Predictions of a model fitted to DFT for materials that may not exist (not first-principles results):

Calculations on the junction between gallium antimonide and In0.9375Ga0.0625P0.3125Sb0.6875 (substrate: GaSb(001)) with ML-HSE06 + spin-orbit coupling (remark: this method failed a lab check) yield a VBM of GaSb relative to In0.9375Ga0.0625P0.3125Sb0.6875 of 0.03 eV.

With an ML model of the study of adsorption in HSE06 (starting from r2SCAN's structures), we obtain for a (10-13)-oriented surface of InIrMg2 [P6_3/mmc, No. 194] a ΔE_O* (HSE06) of -0.60 eV.

Calculations on BiB7O12 [P1, No. 1] with ML-r2SCAN (remark: without LO-TO splitting) yield a highest phonon wavenumber at q = 0 (without LO–TO splitting) of 1600 cm⁻¹.

With ML-r2SCAN+rVV10 with HSE06 band edges, we obtain for the lanthanum monotelluride (100)/SiC2N4(100) interface (remark: this method failed a lab check) a Schottky barrier height for electrons of 2.33 eV.